Predictions of a model fitted to DFT

formula & system & theory & remark & result \\
\hline
Sr0.5Ba0.5ZrO3/calcium hafnate heterojunction (substrate: BaSnO3(001)) & - & an ML model of a dielectric-dependent hybrid + spin-orbit coupling & this method failed a lab check & valence band offset E_v(first layer) − E_v(second layer) -0.05 eV \\
body-centered cubic tantalum metal & dilute Y impurity & ML-r2SCAN meta-GGA & - & solution energy relative to the elemental solute 2.10 eV \\